amorphous Si64Al31Y5 oxynitride with 32% N by ML-r2SCAN with HSE06's shift (remark: a learned potential made the glass; this method failed a lab check) → predicted Tauc gap 5.3 eV
amorphous Sb$_{0.49}$Mg$_{0.26}$Se$_{0.25}$ by ML-r2SCAN with HSE06's shift (remark: a learned potential made the glass; this method failed a lab check) → predicted Tauc gap 0.9 eV
amorphous Sn$_{0.69}$La$_{0.31}$O$_{1.84}$ by ML-r2SCAN with HSE06's shift (remark: a learned potential made the glass; this method failed a lab check) → predicted Tauc gap 3.1 eV
amorphous Te$_{0.36}$Si$_{0.34}$Se$_{0.3}$ by ML-r2SCAN with HSE06's shift (remark: a learned potential made the glass; this method failed a lab check) → predicted Tauc gap 1.6 eV
amorphous W$_{0.83}$Nb$_{0.17}$O$_{x}$ by ML-r2SCAN with HSE06's shift (remark: a learned potential made the glass; this method failed a lab check) → predicted Tauc gap 3.9 eV
amorphous B$_{0.66}$Pb$_{0.19}$Lu$_{0.09}$Si$_{0.06}$O$_{1.43}$ by ML-r2SCAN with HSE06's shift (remark: a learned potential made the glass; this method failed a lab check) → predicted Tauc gap 4.9 eV
amorphous Si$_{0.67}$Hf$_{0.17}$La$_{0.16}$O$_{1.92}$ by ML-r2SCAN with HSE06's shift (remark: a learned potential made the glass; this method failed a lab check) → predicted Tauc gap 6.4 eV
amorphous magnesium silicon oxynitride (Mg$_{0.59}$Si$_{0.41}$O$_{1.115}$N$_{0.197}$) by ML-r2SCAN with HSE06's shift (remark: a learned potential made the glass; this method failed a lab check) → predicted Tauc gap 5.0 eV
amorphous Nb$_{0.57}$Hf$_{0.43}$O$_{2.29}$ by ML-r2SCAN with HSE06's shift (remark: a learned potential made the glass; this method failed a lab check) → predicted Tauc gap 4.3 eV
amorphous Se$_{0.71}$P$_{0.29}$ by ML-r2SCAN with HSE06's shift (remark: a learned potential made the glass; this method failed a lab check) → predicted Tauc gap 1.7 eV
amorphous La$_{0.55}$Te$_{0.45}$O$_{1.72}$ by ML-r2SCAN with HSE06's shift (remark: a learned potential made the glass; this method failed a lab check) → predicted Tauc gap 3.8 eV
glassy BPSiO$_x$ (B:P:Si = 53:27:20) by ML-r2SCAN with HSE06's shift (remark: a learned potential made the glass; this method failed a lab check) → predicted Tauc gap 7.7 eV
amorphous silicon hafnium aluminum oxynitride (Si$_{0.74}$Hf$_{0.18}$Al$_{0.08}$O$_{0.784}$N$_{0.784}$) by ML-r2SCAN with HSE06's shift (remark: a learned potential made the glass; this method failed a lab check) → predicted Tauc gap 4.2 eV
amorphous Si$_{0.64}$Y$_{0.19}$Ti$_{0.09}$Al$_{0.08}$O$_{1.87}$ by ML-r2SCAN with HSE06's shift (remark: a learned potential made the glass; this method failed a lab check) → predicted Tauc gap 4.7 eV
amorphous Ta$_{0.66}$Zr$_{0.34}$O$_{2.33}$ by ML-r2SCAN with HSE06's shift (remark: a learned potential made the glass; this method failed a lab check) → predicted Tauc gap 4.7 eV
amorphous Al$_{0.68}$La$_{0.22}$Nb$_{0.1}$O$_{1.6}$ by ML-r2SCAN with HSE06's shift (remark: a learned potential made the glass; this method failed a lab check) → predicted Tauc gap 4.8 eV
amorphous Al$_{0.63}$K$_{0.22}$Si$_{0.12}$Sr$_{0.03}$O$_{1.32}$ by ML-r2SCAN with HSE06's shift (remark: a learned potential made the glass; this method failed a lab check) → predicted Tauc gap 5.4 eV
amorphous hafnium zirconium oxynitride (Hf$_{0.67}$Zr$_{0.33}$O$_{1.769}$N$_{0.154}$) by ML-r2SCAN with HSE06's shift (remark: a learned potential made the glass; this method failed a lab check) → predicted Tauc gap 4.3 eV
amorphous Si68Ge16Al16 oxide by ML-r2SCAN with HSE06's shift (remark: a learned potential made the glass; this method failed a lab check) → predicted Tauc gap 5.8 eV
amorphous Sb66Ba25B9 oxide by ML-r2SCAN with HSE06's shift (remark: a learned potential made the glass; this method failed a lab check) → predicted Tauc gap 3.5 eV
amorphous Al$_{0.33}$Ti$_{0.32}$Zr$_{0.29}$Si$_{0.06}$O$_{1.84}$ by ML-r2SCAN with HSE06's shift (remark: a learned potential made the glass; this method failed a lab check) → predicted Tauc gap 4.4 eV
amorphous Sb27Te73 by ML-r2SCAN with HSE06's shift (remark: a learned potential made the glass; this method failed a lab check) → predicted Tauc gap 0.5 eV
amorphous Bi$_{0.68}$Ga$_{0.25}$Al$_{0.07}$O$_{x}$ by ML-r2SCAN with HSE06's shift (remark: a learned potential made the glass; this method failed a lab check) → predicted Tauc gap 3.2 eV
amorphous Pb29S71 by ML-r2SCAN with HSE06's shift (remark: a learned potential made the glass; this method failed a lab check) → predicted Tauc gap 1.5 eV